Machine-learning estimates, not calculations

Within ML-HSE06 hybrid DFT, a pair made of Hf replacing Y and S replacing O (Hf_Y–S_O) in cubic Y2O3 (Ia-3) (remark: shallow levels aren't counted) is found to have a transition level above valence band (+3/+1) of 1.43 eV.